Estimated by a model fitted to DFT

We ran ML-estimated r2SCAN+rVV10 on B2 TiRe(111) deposited on fcc Cu(110) and found that its work of separation is 4.1 J/m².

We ran ML-estimated r2SCAN+rVV10 on a film of Y(0001) on rutile-structured GeO<sub>2</sub>(100) (remark: this method failed a lab check: a work of adhesion's change between two substrates) and found that its work of separation is 4.5 J/m².

We ran ML-estimated r2SCAN+rVV10 on P63mc AlN(11-20) on P-3m1 HfSe2(0001) and found that its work of separation is 0.4 J/m².

When hexagonal MgB<sub>2</sub>(10-10) deposited on hexagonal TaS<sub>2</sub>(0001) is calculated with ML-estimated r2SCAN+rVV10, the work of separation is 1.8 J/m².

We ran ML-estimated r2SCAN+rVV10 on rhombohedral MgTiO<sub>3</sub>(0001) deposited on trigonal AlPO<sub>4</sub>(0001) and found that its work of separation is 2.7 J/m².

When tetragonal K<sub>2</sub>PdCl<sub>4</sub>(100) deposited on tetragonal CuInSe<sub>2</sub>(101) is calculated with ML-estimated r2SCAN+rVV10, the work of separation is 0.2 J/m².

When P6/mmm NdGa2(10-12) on P-6m2 ZrTe(10-10) is calculated with ML-estimated r2SCAN+rVV10, the work of separation is 1.2 J/m².

We ran ML-estimated r2SCAN+rVV10 on Fm-3m Al(100) on P21/m NbSe3(001) and found that its work of separation is 0.9 J/m².

When orthorhombic ScGe(010) deposited on hexagonal CuS(0001) is calculated with ML-estimated r2SCAN+rVV10, the work of separation is 2.2 J/m².

When cubic NaBr(100) deposited on tetragonal TlInTe<sub>2</sub>(110) is calculated with ML-estimated r2SCAN+rVV10, the work of separation is 0.2 J/m².

We ran ML-estimated r2SCAN+rVV10 on I-42d CuPN2(101) on P-4m2 InGaSb2(001) [zincblende (100)] and found that its work of separation is 1.7 J/m².

We ran ML-estimated r2SCAN+rVV10 on tetragonal Nb<sub>5</sub>Si<sub>3</sub>(110) deposited on cubic GeTe(110) (remark: this method failed a lab check: work of separation) and found that its work of separation is 2.5 J/m².